Estimates, from a fitted model

# ML-estimated electrical resistivity [μΩ cm]; ML-estimated bulk modulus [GPa]; ML-estimated Debye temperature [K]; ML-estimated shear modulus [gigapascals]; ML-estimated Young's modulus [GPa]
BaP2Ru2: 49.8 90 322 54 140
Al1 Au1 La1 (P6<sub>3</sub>mc, no. 186): 111 79 211 29.3 80
Eu5Ga3: 229 29 171 17.1 41
B1 C1 Dy1 Ni1: 37.0 160 460 85 220
Au5In: 10.6 130 150 23.1 67
Zr4Gd2O: 138 90 249 42.7 110
KRu2O6: 279 80 320 37.7 100
Cd1 Er2 Ge2: 60 80 286 52 130
TbSe<sub>2</sub> (terbium diselenide): 66 80 246 39.0 100
Lu2 P7 Pd12: 103 160 249 43.2 120
K1 Pt3: 31.6 130 220 53 140
C1 Sr3: 52 18 157 6.9 17
Ce2Eu3In3Ru3: 125 59 176 25.6 67
Cu1 Pb1: 15.4 65 176 24.8 70
EuAuSi: 131 69 222 37.2 90
Cu2 Nd1 Pb1 (Fm-3m, no. 225): 37.2 78 214 31.3 80
C1 Ti1 Tl1 Zr1: 26.7 140 393 84 200
Na<sub>1.6</sub>K<sub>0.2</sub>Mo<sub>6</sub>S<sub>6</sub>: 114 51 263 25.0 63
BPt2: 20.1 250 255 62 160
Ge1 Pr1 Sc1: 153 67 294 41.4 100
NaNi2O2: 67 90 413 42.7 110
Ni1 Pt2: 10.2 250 297 85 230
CaBi: 31.8 36 170 19.6 49
Fe3Sn2S2 (R-3m): 411 80 294 38.6 100
C4 Ga3 Lu4: 63 130 344 72 180
In1 Si1 Tm1: 41.5 78 277 42.9 110
Ca3LuAg6: 18.9 55 194 19.5 52
Bi2 Cu1: 38.3 53 151 17.7 50
Al4GdNiSn2: 41.5 80 337 47.6 110
AsGeZr: 60 120 411 84 200
B7 Co4 Hf2: 47.8 260 623 163 400
Co3 Ge1 (Fm-3m, no. 225): 32.6 190 394 66 180